formula & space group & method & in-plane electron effective mass m*ab [m₀] \\
\hline
rhombohedral Ag₃Cs₃Pb₂ & R3̄m, rhombohedral & ML-r2SCAN+rVV10 & 0.35 \\